# Properties predicted by machine learning for possibly hypothetical materials (not simulated directly)

With ML-r2SCAN+U+rVV10, we obtain for MnGe2Cl6 (space group C2) a F_vib including zero-point energy at 1000 K of -446 meV atom⁻¹.
Calculations on Tm3CdAu7 (space group P-62m, no. 189) with ML-r²SCAN yield a F_vib including zero-point energy at 1000 K of -556 meV atom⁻¹.
With ML-r²SCAN, we obtain for CaGa (space group I4/mmm) a F_vib including zero-point energy at 1000 K of -439 meV atom⁻¹.
With ML-r²SCAN, we obtain for Ra2AlSi4B3O16 (space group C2/c, no. 15) a F_vib including zero-point energy at 1000 K of -126 meV atom⁻¹.